Machine-learning estimates for real and hypothetical materials (not calculations):

At the ML-r²SCAN+rVV10 level, BAsO$_{3}$ (P2$_{1}$3, cubic) shows a mean lattice thermal conductivity with one isotope of each element at 300 K by the Boltzmann equation in r2SCAN of 1.03 W/(m K).